Estimates, from a fitted model

Columns: ML-estimated band gap [eV]; ML-estimated thermal conductivity [W/(m K)]; ML-estimated Debye temperature θ_D [K]
RbTeCl3 (P21/m): 2.41 0.53 146
P₀.₉₉₅₈S₀.₀₀₄₂: 0.56 23 300
Gd4Te3O4: 1.26 5.7 242
EuSi3HgPbSe10: 1.66 0.58 172
K₂Cd₃(SnS₄)₂: 2.49 1.0 190
tetragonal Tl₀.₈In₀.₉Sn₀.₁Se₂ (I4/mcm): 1.69 0.46 151
Tb₄Sn(SeO)₄: 1.22 1.6 276
Na₀.₄₂K₀.₅₈AsSe₂: 1.89 0.9 170